{"compound": "SrTl(111) on a PdHg(110) substrate, lattice match 2", "method": "ML-r²SCAN+rVV10", "shortest film–substrate distance [Å]": 2.83}